Estimated by a model fitted to DFT

1. wurtzite BeO (space group P63mc, No. 186), vacancy-Mo pair (V(O)–Mo(Be)): ML-HSE binding energy (positive if they attract) (Mo_Be(+2) + v_O(+2) → Mo_Be–v_O(+4)) -2.27 eV
2. zircon-type HfO4Si, Mn-Lu pair (Mn(i)–Lu(Si)): surrogate HSE binding energy (positive if they attract) (between neutral defects) 4.13 eV